Estimated by a model fitted to DFT

[ML-predicted r²SCAN+rVV10] cubic HfN (100)/tetragonal Ta₃B₂ (100): work of separation = 4.1 J/m²
[ML-predicted r²SCAN+rVV10] R-3m Bi(0001) on P63/mmc K3Sb(0001) (remark: this method failed a lab check: work of separation): work of separation = 0.4 J/m²
[ML-predicted r²SCAN+rVV10] cubic RuAl (111)/α-Ti₃SiC₂ (0001): work of separation = 6.2 J/m²
[ML-predicted r²SCAN+rVV10] hexagonal WN (10-10)/tetragonal InGaAs₂ (001) [zincblende (100)] (remark: this method failed a lab check: work of separation): work of separation = 0.8 J/m²